Pd3Fe3Rh2 (Pmmm) was studied in ML-r²SCAN, where its absorption of a small sphere in water (700 to 1350 nm) equals 3.84 μm²/μm³.

TiRh2 (I4/mmm, no. 139) was studied in ML-r²SCAN, where its absorption of a small sphere in water (700 to 1350 nm) equals 3.57 μm²/μm³.